Machine-learning estimates, not calculations

| Crystal | Symmetry | Case | Theory | Remark | Energy of the +2/0 transition below the conduction band bottom [eV] |
|---|---|---|---|---|---|
| zinc-blende InP | F-43m | O at a P site next to the P vacancy | ML-predicted HSE06 | shallow levels aren't counted | 0.61 |